Surrogate-model predictions

compound	theory	remark	work of separation [J/m²]
NbGa3(101) (I4/mmm) on an YAlO3(110) (Pnma) substrate	ML-estimated r2SCAN+rVV10	this method failed a lab check: work of separation	1.06
FePt(101) (P4/mmm) on a ScAlO3(100) (Pnma) substrate	ML-estimated r2SCAN+rVV10	this method failed a lab check: work of separation	1.4
P63/mmc MnAs(10-10) on P63/mmc Zr(0001)	ML-estimated r2SCAN+rVV10	-	3.05
Ta2Te3(20-1) (C2/m) on a CsICl2(10-11) (R-3m) substrate	ML-estimated r2SCAN+rVV10	this method failed a lab check: work of separation	0.23
Fm-3m Ir(111) on Fm-3m Rh(100)	ML-estimated r2SCAN+rVV10	-	5.22
TiB(101) (Pnma) on a Na(110) (Im-3m) substrate	ML-estimated r2SCAN+rVV10	-	1.42
FeSn(20-21) (P6/mmm) on a CuAl(11-2) (C2/m) substrate	ML-estimated r2SCAN+rVV10	-	2.27
Nb3Ge(100) (Pm-3n) on a ZrMo2(100) (Fd-3m) substrate	ML-estimated r2SCAN+rVV10	-	5.57
Pm-3m YB6(110) on Pa-3 PtAs2(100)	ML-estimated r2SCAN+rVV10	this method failed a lab check: work of separation	2.06
NbIr3(111) (Pm-3m) on a SiS2(100) (Ibam) substrate	ML-estimated r2SCAN+rVV10	this method failed a lab check: work of separation	1.65
Zr(0001) coating on anti-rutile-type Ti2N(101)	ML-estimated r2SCAN+rVV10	this method has passed no lab check, and failed one on pairs that react	3.73
YSi(111) (Cmcm) on a NaBr(110) (Fm-3m) substrate	ML-estimated r2SCAN+rVV10	this method failed a lab check: work of separation	0.54